Estimated by a model fitted to DFT

Compound & Functional & Remark & Interface separation energy [J m-2] \\
\hline
cubic lead(100)/tetragonal yttrium disilicide (001) junction & estimated r2SCAN+rVV10 & - & 1.1 \\
tetragonal Pt$_{3}$Ge(101)/rhombohedral nickel subsulfide (10$\bar{1}$1) junction & estimated r2SCAN+rVV10 & - & 1.8 \\
hexagonal Ti$_{2}$GaC(0001)/tetragonal tin monoxide (001) junction & estimated r2SCAN+rVV10 & this method failed a lab check: work of separation & 1.9 \\
tetragonal ditantalum silicide (211)/cubic HoTl(100) junction & estimated r2SCAN+rVV10 & - & 3.2 \\
cubic TiW(111) [bcc (111)]/rhombohedral RbHoS$_{2}$(0001) junction & estimated r2SCAN+rVV10 & this method failed a lab check: work of separation & 0.8 \\
cubic ceria(110)/orthorhombic InGaN$_{2}$(100) [wurtzite (11-20)] junction & estimated r2SCAN+rVV10 & - & 1.1 \\
P63/mmc Ti3Al(10-10) on Pm-3m YZn(100) & estimated r2SCAN+rVV10 & - & 3.2 \\
hexagonal NbAu$_{2}$(10$\bar{1}$0)/cubic thallium chloride (110) junction & estimated r2SCAN+rVV10 & this method failed a lab check: work of separation & 1.4 \\